Learned estimates of DFT results for materials that may not exist (not first-principles results).

formula; functional; remark; Young's modulus [GPa]
melt-quenched amorphous tantalum barium hafnium titanium oxide (Ba/(Ta+Ba+Hf+Ti) = 0.31, Hf/(Ta+Ba+Hf+Ti) = 0.21, Ti/(Ta+Ba+Hf+Ti) = 0.1); ML-r2SCAN+rVV10; a learned potential made the glass; 73
melt-quenched amorphous titanium zinc lanthanum oxide (Zn/(Ti+Zn+La) = 0.25, La/(Ti+Zn+La) = 0.17); ML-r2SCAN+rVV10; a learned potential made the glass; 108